Estimated by a model fitted to DFT

Calculations on Si migration by the vacancy mechanism in GaP (F-43m) (zinc-blende, on Ga's site, paired with a vacancy of Ga, charge -2) with ML-r2SCAN yield a long-range migration barrier of 2.5 eV. Calculations on the Ni interstitial with a single Au atom replacing Si as its nearest neighbour in diamond cubic Si (Fd-3m) with ML-predicted HSE06 yield a binding energy (positive if they attract) (Au_Si(-1) + Ni_i(0) → Au_Si–Ni_i(-1)) of 0.71 eV.